Estimates from a network trained on simulations for materials that may not exist

ML-HSE06 hybrid DFT run on cubic Zn4Cd3Hg3S10 (space group F-43m) finished: electronic permittivity = 6.0
ML-r²SCAN+rVV10 run on amorphous silicon-arsenic-antimony-selenium (8 at.% Si, 42 at.% As, 16 at.% Sb and 34 at.% Se) (remark: a learned potential made the glass) finished: Young's modulus = 21 GPa
ML-r2SCAN meta-GGA run on W (space group Im-3m), dilute Mn solute finished: heat of solution from its element = 0.6 eV
ML-r2SCAN meta-GGA run on Sc6TcAl2 (space group P-62m), (10-10) surface finished: surface energy = 1.3 J/m²